{"compound": "KO12Se2Ta3", "space_group": "Pbcm, No. 57", "method": "ML-r²SCAN shifted to the HSE06 gap", "estimated absorption onset relative to the band gap [eV]": 0.29}
{"compound": "K2PuSe6Tb2", "space_group": "C2/m, No. 12", "method": "ML-r²SCAN+rVV10 shifted to the HSE06 gap", "remark": "4f levels left out", "estimated absorption onset relative to the band gap [eV]": 0.22}
{"compound": "F12Nb3O21Rb3Sc4Zr6", "space_group": "P-1, No. 2", "method": "ML-r²SCAN+rVV10 shifted to the HSE06 gap", "estimated absorption onset relative to the band gap [eV]": 0.28}
{"compound": "F3FrZn", "space_group": "Ccce, No. 68", "method": "ML-r²SCAN shifted to the HSE06 gap", "estimated absorption onset relative to the band gap [eV]": 0.80}
{"compound": "F6IrNaTl2", "space_group": "Fm-3m, No. 225", "method": "ML-r²SCAN shifted to the HSE06 gap", "estimated absorption onset relative to the band gap [eV]": 0.72}
{"compound": "Ba2HfN4Sn", "space_group": "P2/m, No. 10", "method": "ML-r²SCAN shifted to the HSE06 gap", "estimated absorption onset relative to the band gap [eV]": 0.39}
{"compound": "Ca3Ga3N5", "space_group": "P-1", "method": "ML-r²SCAN shifted to the HSE06 gap", "estimated absorption onset relative to the band gap [eV]": 0.11}
{"compound": "Rb3BeCl5", "space_group": "I4/mcm", "method": "ML-r²SCAN+rVV10 shifted to the HSE06 gap", "estimated absorption onset relative to the band gap [eV]": 0.17}